# Values estimated by a neural network for known or invented materials

Crystal, Symmetry, Theory, Energy of the lowest plasmon mode [eV]
LaCo2Ir, R-3m, ML-r²SCAN, 10.9
Ca4InAg, P4/mmm, ML-r²SCAN, 9.8